Estimated by a model fitted to DFT

Formula  Theory  Remark  Result
CoAl (110) bonded to Sn-terminated CaSnO3 (010) (orthorhombic perovskite structure)  ML-predicted r2SCAN+rVV10  this method failed a lab check: a work of adhesion's change between two substrates  reversible work per unit area to separate the interface into two free surfaces 2.14 J m-2
Pm-3m Ti3AlN(110) on Im-3m Cr(100)  ML-predicted r2SCAN+rVV10  -  work per unit area to separate the interface into two free surfaces 3.85 J m-2
F-43m ZnTe(111)B on R-3m Bi2Te2Se(0001)  ML-predicted r2SCAN+rVV10  -  work per unit area to separate the interface into two free surfaces 0.28 J m-2
rhombohedral PtTe (0001)/MAX-phase Ti2GaN (0001) stack  ML-predicted r2SCAN+rVV10  -  work per unit area to separate the interface into two free surfaces 2.67 J m-2
orthorhombic PtGe (001)/hexagonal YSi2 (10-11) stack  ML-predicted r2SCAN+rVV10  -  work per unit area to separate the interface into two free surfaces 1.85 J m-2
P63/mmc Ti2GaN(0001) on R-3c Ga2O3(0001)  ML-predicted r2SCAN+rVV10  this method failed a lab check: work of separation  work per unit area to separate the interface into two free surfaces 3.38 J m-2
cubic Ba3SnO (111)/hexagonal Be (0001) stack  ML-predicted r2SCAN+rVV10  -  work per unit area to separate the interface into two free surfaces 1.78 J m-2
tetragonal NbAs (103)/γ-Ni (100) stack  ML-predicted r2SCAN+rVV10  -  work per unit area to separate the interface into two free surfaces 3.32 J m-2
tetragonal PdHg (101)/orthorhombic CuSbS2 (001) stack  ML-predicted r2SCAN+rVV10  this method failed a lab check: work of separation  work per unit area to separate the interface into two free surfaces 0.99 J m-2
Pm-3m SrTl(110) on Fm-3m Co2MnSn(100)  ML-predicted r2SCAN+rVV10  -  work per unit area to separate the interface into two free surfaces 2.56 J m-2
rhombohedral ZnPtF6 (01-12)/pyroxene-type BiGaO3 (100) stack  ML-predicted r2SCAN+rVV10  -  work per unit area to separate the interface into two free surfaces 0.67 J m-2
tetragonal Ir3Si (001)/cubic Nb3Ge (111) stack  ML-predicted r2SCAN+rVV10  -  work per unit area to separate the interface into two free surfaces 5.07 J m-2